Within ML-r2SCAN, orthorhombic AlSnRu (space group Pmn2<sub>1</sub>) is found to have a bulk modulus of 133 GPa.